Estimates for ideal, clean interfaces

Crystal, Functional, Remark, Result
La (001) on TiO2-terminated SrTiO3 (001), surrogate r²SCAN+rVV10, this method failed a lab check: a work of adhesion's change between two substrates, separation work 2.6 J/m2
Hf3Te2 (001) on LuIr2 (111), surrogate r²SCAN+rVV10, -, ideal work of separation (W_sep) 1.3 J/m2
CaMg2As2 (10-11) on Mg2Si (111), surrogate r²SCAN+rVV10, -, ideal work of separation (W_sep) 1 J/m2
YAg (110) on RbLaO2 (10-14), surrogate r²SCAN+rVV10, this method failed a lab check: work of separation, ideal work of separation (W_sep) 1.1 J/m2
ZrSiSe (001) on BaMoO4 (001), surrogate r²SCAN+rVV10, this method failed a lab check: work of separation, ideal work of separation (W_sep) 0.3 J/m2
Ag (110) on Ir2Si (100), surrogate r²SCAN+rVV10, -, ideal work of separation (W_sep) 2.8 J/m2
PrMg (100) on SiC (100) [F-43m], surrogate r²SCAN+rVV10, this method failed a lab check: work of separation, ideal work of separation (W_sep) 4.1 J/m2
HfTe3 (001) on BaAg5 (0001), surrogate r²SCAN+rVV10, -, ideal work of separation (W_sep) 1.1 J/m2
LuS (100) on MgAl2O4 (100), surrogate r²SCAN+rVV10, this method failed a lab check: work of separation, ideal work of separation (W_sep) 1.9 J/m2
ZrTe (11-20) on WP2 (021), surrogate r²SCAN+rVV10, -, ideal work of separation (W_sep) 2 J/m2
In(101) on KBr(001) (rock salt structure), surrogate r²SCAN+rVV10, this method failed a lab check: a work of adhesion's change between two substrates, separation work 0.3 J/m2
ZrSiSe (001) on cubic C (111), surrogate r²SCAN+rVV10, this method failed a lab check: work of separation, ideal work of separation (W_sep) 1.7 J/m2
NaAlF4 (010) on MgSe (100), surrogate r²SCAN+rVV10, -, ideal work of separation (W_sep) 0.3 J/m2
SrSn (001) on CuAlS2 (101), surrogate r²SCAN+rVV10, this method failed a lab check: work of separation, ideal work of separation (W_sep) 1.3 J/m2
RuO2 (100) on trigonal Si3N4 (10-10), surrogate r²SCAN+rVV10, this method failed a lab check: work of separation, ideal work of separation (W_sep) 5 J/m2
BiAlO3 (11-20) on LiO (10-10), surrogate r²SCAN+rVV10, -, ideal work of separation (W_sep) 0.5 J/m2
Zr (0001) on RuB2 (210), surrogate r²SCAN+rVV10, "this method has passed no lab check, and failed one on pairs that react", separation work 4.7 J/m2
Ta3S2 (010) on WSi2 (001), surrogate r²SCAN+rVV10, -, ideal work of separation (W_sep) 0.9 J/m2
NdTe (100) on NbB2 (0001), surrogate r²SCAN+rVV10, -, ideal work of separation (W_sep) 2.3 J/m2
CaSb2O6 (10-11) on Cu2HgSiS4 (010), surrogate r²SCAN+rVV10, -, ideal work of separation (W_sep) 0.4 J/m2
Fe3Al2Si4 (010) on Na2Te (110), surrogate r²SCAN+rVV10, this method failed a lab check: work of separation, ideal work of separation (W_sep) 1 J/m2
Na (110) on W2C (111), surrogate r²SCAN+rVV10, "this method has passed no lab check, and failed one on pairs that react", separation work 1.4 J/m2
YSe (100) on Hf3AlN (001), surrogate r²SCAN+rVV10, -, ideal work of separation (W_sep) 1.5 J/m2
Ag2F (10-10) on InN (11-20), surrogate r²SCAN+rVV10, this method failed a lab check: work of separation, ideal work of separation (W_sep) 1.7 J/m2
IrSi (011) on Hf3Si2 (100), surrogate r²SCAN+rVV10, -, ideal work of separation (W_sep) 3.8 J/m2
CrB4 (101) on Si (110), surrogate r²SCAN+rVV10, this method failed a lab check: work of separation, ideal work of separation (W_sep) 2.6 J/m2
Pnma CaZrO3(100) on P-43m Cu3NbS4(110), surrogate r²SCAN+rVV10, -, ideal work of separation (W_sep) 1 J/m2
Ta2GaC (0001) on TaGe2 (10-11), surrogate r²SCAN+rVV10, -, ideal work of separation (W_sep) 4.3 J/m2
P4/nmm Ba2OTe(001) on P-421m AgYTe2(001), surrogate r²SCAN+rVV10, -, ideal work of separation (W_sep) 0.5 J/m2
CuS (0001) on Cr3C (001), surrogate r²SCAN+rVV10, -, ideal work of separation (W_sep) 3.9 J/m2
Co2MnGe (100) on Ni (111), surrogate r²SCAN+rVV10, -, ideal work of separation (W_sep) 4.4 J/m2
I4/mcm Co2B(110) on I-42d SiO2(001), surrogate r²SCAN+rVV10, this method failed a lab check: work of separation, ideal work of separation (W_sep) 2 J/m2